README: all listed values are machine-learned estimates of what the stated method would give and should not be cited as calculations or measurements. Some random noise has been added.

Here the pair binding strength (energy by which the neutral pair lies below its separate neutral constituents) for the 1NN complex of Li at an interstitial site with an extra Cu atom between lattice sites in SiGe (F-43m) is given by surrogate HSE06 as 0.7 eV.
For the segregation energy (dopant energy at the best interface site minus that inside the semiconductor) of Se substituting for Ge in the interfacial region of Ni3Ge/Ge(110) (remark: an idealized interface), surrogate r2SCAN yields about -2.0 eV.
[surrogate HSE06] The cumulative binding energy for a single NC2V defect in Ge (remark: all defects neutral) is about 1.64 eV.
The neutral-pair binding energy that surrogate HSE06 assigns to a pair of adjacent defects in bixbyite Sc2O3 comprising Nb at an interstitial site and H occupying one O site is 1.7 eV.
